Surrogate-model predictions

amorphous Si44Al35Y21 oxynitride with 8% N
functional: ML-DFT-r2SCAN
remark: a learned potential made the glass
DC dielectric constant: 8.5

Lu2TiO5 (space group I-4)
functional: ML-r2SCAN+U
formation energy: -3.71 eV/atom

amorphous zinc-selenium-sulfur (28 at.% Zn, 60 at.% Se and 12 at.% S)
functional: ML-DFT-r2SCAN
remark: a learned potential made the glass
DC dielectric constant: 10.9

Au solute in Ir at 700 K
functional: ML-DFT-r2SCAN
GB segregation free energy: -0.69 eV

Nb2CS (space group P63/mmc), (0001) surface
functional: ML-DFT-r2SCAN
r2SCAN-calculated adsorption energy E_ads for OH: -1.53 eV

orthorhombic La3NBr6 (space group Pbca)
functional: ML-r2SCAN+rVV10
hole effective mass m_p*: 5.6 m0

germanium(110)–hafnium trialuminide interface
functional: ML-r2SCAN with HSE06 band edges
remark: this method failed a lab check
n-SBH: 0.47 eV

V2Rh9Y (space group P4/mmm)
functional: ML-DFT-r2SCAN
shear modulus μ: 124 GPa

silver(001)/Ti-terminated calcium titanate (010)
functional: ML-r2SCAN+rVV10 with HSE06 band edges
n-SBH: 0.34 eV

Bi in Mo at 850 K
functional: ML-DFT-r2SCAN
GB segregation free energy: -1.60 eV

kesterite Ag2ZnSnTe4, tellurium-site fluorine
functional: ML-DD-RSH-CAM
remark: further charges may be stable
(0/1-) CTL above the VBM: 0.55 eV

La7Sn3C2 (space group Cmmm)
functional: ML-DFT-r2SCAN
plasma energy ħω_p: 2.06 eV